Machine-learning estimates, not calculations

| Crystal | Theory | Work of separation per unit area [J/m2] |
|---|---|---|
| Cmc21 HfGeTe4(010) on Pmc21 InGaN2(100) [wurtzite (11-20)] | surrogate r²SCAN+rVV10 | 0.43 |
| trigonal Nd2O2S(0001)/cubic Ca3BiN(110) interface | surrogate r²SCAN+rVV10 | 0.64 |